# ML estimates

amorphous Ti0.8Si0.2O2 on SiGe3 was studied in ML-r2SCAN with hybrid band edges (remark: a learned potential made the glass; this method failed a lab check), where its CBO (insulator − the semiconductor) equals 1.0 eV.

Within ML-r2SCAN with hybrid band edges, Si covered by amorphous Ba0.5Zn0.5O0.73N0.18 (remark: a learned potential made the glass; this method failed a lab check) is found to have a CBO (insulator − the semiconductor) of 0.3 eV.